README: all listed values are machine-learned estimates of what the stated method would give and should not be cited as calculations or measurements. Some random noise has been added.

For Ca(111) in contact with Ti-ended 211 MAX-type Ti2AlC(0001) across an interface containing N at 6.2 atoms per nm² (remark: this method has passed no lab check, and failed one on pairs that react), the relaxed interfacial work of separation at the ML-r2SCAN+rVV10 level of theory is about 2.82 J/m².
For Ga occupying one Si site at the Si(111) face beneath a layer of Ni3Sn4 (relaxed from COD 2106093) (remark: an idealized interface), the dopant segregation energy (positive if the dopant prefers the semiconductor interior to every interface site) expected from ML-r2SCAN is -0.99 eV.
In this work, the pair binding energy for Nb substituting for Si adjacent to the Pd_i defect in SiGe (F-43m) (remark: all defects neutral) at the ML-HSE06 level is 0.6 eV.
In ML-HSE06, the association energy (energy released on pairing, with all species neutral) associated with substitutional Sr on the Hf site immediately neighbouring the Zr vacancy in HfZrO4 (Pc) is 0.49 eV.
At the ML-r2SCAN level, the energy of segregation (dopant at the optimal interface site minus dopant in the semiconductor) for the Sc interstitial placed at the Mo-on-SiGe(001) interface (remark: an idealized interface) is -2.36 eV.
This section concerns one Mn atom in an interstitial position as a nearest neighbour of one Mn atom in an interstitial position in silicon, whose pair dissociation energy (energy needed to split the neutral pair into isolated neutral defects) in ML-HSE06 is about 1.29 eV.
